Learned estimates of DFT results for materials that may not exist (not calculations)

With ML-r²SCAN, we obtain for tetragonal Ca5ZnSn4 [P4/mmm, tetragonal] a predicted band gap including spin-orbit coupling of 0.00 eV. With ML-r²SCAN+rVV10, we obtain for V8CuAgSe16 [P2/m] a predicted band gap including spin-orbit coupling of 0.00 eV. With ML-HSE, we obtain for MgBiCl5 [P21/c] a predicted band gap including spin-orbit coupling of 3.86 eV. Calculations on cubic Ba2La2Bi3 [I213, cubic] with ML-r²SCAN+rVV10 yield a predicted band gap including spin-orbit coupling of 0.02 eV. With ML-r²SCANh, we obtain for orthorhombic Na2ZrSe3 [Cmc21, orthorhombic] a predicted band gap including spin-orbit coupling of 2.34 eV. With ML-HSE, we obtain for monoclinic ordered InSe0.25S0.75 [Pm, monoclinic] a predicted band gap including spin-orbit coupling of 1.58 eV. Calculations on rhombohedral AlSiTe [R-3m, rhombohedral] with ML-HSE yield a predicted band gap including spin-orbit coupling of 1.36 eV. With ML-r²SCAN, we obtain for monoclinic Ca2Hf5Cu3Re2Au [C2/m, monoclinic] a predicted band gap including spin-orbit coupling of 0.00 eV.